Crystal; Symmetry; System; Functional; Remark; (0/−1) thermodynamic transition level above the valence band edge [eV]
tetragonal Hf3Ca4O10; I4/mmm; Al_Hf; ML-r2SCAN with HSE06 band edges; further charges may be stable; 1.08